# Neural-network predictions for real and hypothetical materials (not simulated directly)

1. TeO2(110) [P4_12_12]/Ba2HfS4(001) [I4/mmm]: ML-r²SCAN+rVV10 (remark: this method failed a lab check) ideal work of separation 0.7 J/m²